1. 3C-SiC (110) with an OsO2 overlayer: ML-r2SCAN with HSE06 band edges (remark: this method failed a lab check) n-type barrier height 0.83 eV
2. Sr3In2P4(101) surface (C2/c), from the bulk band edges: ML-r2SCAN+rVV10 ionization energy 3.76 eV